Properties predicted by machine learning.

Formula; Symmetry; System; Theory; Remark; Result
Ag8 Se6 Y1; R-3; -; ML-r²SCAN+rVV10; -; bulk elastic modulus 54 GPa
MoRh3/AlGaAs2(001) Schottky junction; -; -; ML-r2SCAN meta-GGA; -; specific interfacial energy 0.60 J m⁻²
non-crystalline Si-Y-Al-O-N (cation ratio Si:Y:Al = 39:33:28, N/(N+O) = 0.34); -; -; ML-HSE06 hybrid DFT; a learned potential made the glass; predicted band gap Eg including band-tail states 4.30 eV
amorphous Y38Ta35Si27 oxide; -; -; ML-r²SCAN+rVV10; a learned potential made the glass; formation energy -3.33 eV per atom
orthorhombic LaBO3(100) covered by cubic SrPd2(111); -; -; ML-r²SCAN+rVV10; this method failed a lab check; interface separation energy 1.19 J m⁻²
Ge2 Sr5 Te11; C2/c; -; ML-HSE06 hybrid DFT; -; predicted VBM–CBM gap 1.08 eV
Tl3La deposited on a-HfSiO4; -; -; ML-r2SCAN meta-GGA; a learned potential made the glass; unrelaxed W_sep 1.21 J m⁻²
Mn1 O6 Sr1 W1; Pmmm; -; ML-HSE06 hybrid DFT; -; predicted VBM–CBM gap 2.45 eV
Ca3 Hf1 N6 Zr2; C2/m; Li substitutional on Ca, in the growth regime where the defect forms most readily; ML-r²SCAN with HSE06 band edges; further charges may be stable; formation energy with the Fermi level at midgap 1.05 eV
Be1 Cs2 Sn1 Te4; P2_1/m; -; ML-r²SCAN and r²SCAN+rVV10; -; electronic dielectric constant 5.66
TaPd2 on AlAs(001); -; -; ML-r²SCAN with HSE06 band edges; this method failed a lab check; n-type Schottky barrier 0.91 eV
ML MoSSe (S side down) supported on Cu3Au(111); -; -; ML-r²SCAN+rVV10; -; unrelaxed work of adhesion 0.85 J m⁻²